Calculated results with some random noise added

We ran approximate HSE06 hybrid DFT on a defect pair of tin at a substitutional site and arsenic at a substitutional site in c-silicon and found that its E_b (positive means attraction) for neutral pair from neutral constituents is 0.56 eV.
When a defect pair of a silicon vacancy defect and a titanium substitutional on silicon in 4H-silicon carbide is calculated with approximate HSE06 hybrid DFT (remark: Ti_Si–v_Si can rearrange into a lower defect; v_Si can rearrange into a lower defect), the E_b (positive means attraction) for Ti_Si⁰ + Vac_Si⁻³ -> (Ti_Si–Vac_Si)⁻³ is 0.21 eV.